Rough figures, taken from calculations and perturbed at random

m-HfO2, Li interstitial by approximate HSE06 (remark: some electrons of Li_i(-1) may be the host's own) → ε(+1/-1) referenced to the valence band edge 5.84 eV
3C-SiC, O_C substitution paired with a P_Si substitution by approximate HSE06 → binding energy for O_C(+1) + P_Si(+1) → O_C–P_Si(+2) -0.29 eV